Estimated by a model fitted to DFT

ZrO2 (space group P2_1/c), diffusion of interstitial chromium, monoclinic, 1+ charge state / surrogate DFT (r2SCAN) / migration barrier 2.74 eV